Estimates, from a fitted model

For each compound: ML-estimated forbidden gap [eV]; ML-estimated energy of formation [eV/atom]; ML-estimated mean atomic volume [Å³]; ML-estimated fusion temperature [K]
Y₀.₉₅Al₁.₀₅Te₃ | 1.4 -1.10 32.9 1269
Cd₁₀.₉Mn₀.₁P₆O₂₆ | 4.2 -2.09 12.58 1477
LaPtClO₇ | 3.0 -1.23 13.97 1107
CaCrO₃.₉₆Te₀.₀₄ | 2.7 -2.41 13.95 1564
YMg₃P₃ | 1.5 -1.08 21.4 1758
Bi₂Te₀.₈₆Se₂.₁₄ | 0.24 -0.25 29.9 947
Nb₂Co₀.₆Sn₁.₄O₇ | 2.1 -2.31 12.87 1362
LaTlTe₂ | 1.3 -1.25 36.6 1409
ZnAg₂Si₀.₉₅Ge₀.₀₅S₄ | 3.1 -0.63 20.7 1211
Rb₃ZnH₅ | 4.5 -0.30 20.6 660
Mn₀.₇Zn₀.₃SiN₂ | 3.7 -1.02 10.84 1869
H₂Ir₅S₄ | 1.4 -0.22 14.77 1284
LuV2ScO8 | 3.5 -3.11 12.42 1979
Ag₂MgSnS₄ | 2.2 -0.65 23.5 1198
Ga1.99Ag0.01S2.99 | 3.0 -1.05 21.5 1396
Sr₂ZnCd₂(SO)₂ | 2.3 -1.80 18.61 1478
Mg₀.₄₅Co₀.₅₅SiN₂ (No. 33) | 3.1 -1.07 10.46 1957
Cu₃NbS₃.₈₃Se₀.₁₇ | 2.5 -0.71 20.4 1405
Li₆Ga₄Co₂Se₆O₂₉ | 3.5 -1.53 11.89 1058
Na₄Zr₂.₉₆V₀.₀₄Se₁₅ | 1.7 -1.05 25.4 965
Ge₀.₀₃Pb₀.₉₅Se₀.₉₇S₀.₀₅ | 0.26 -0.49 28.4 1268
Na₀.₉₅K₀.₀₅Nd₂IrO₆ | 0.52 -2.52 12.90 1686
Er₃Be₂H₃O₈ | 6.0 -2.94 9.81 1562
TeIr₂Ge₁.₈Si₀.₂ | 0.8 -0.39 18.52 1488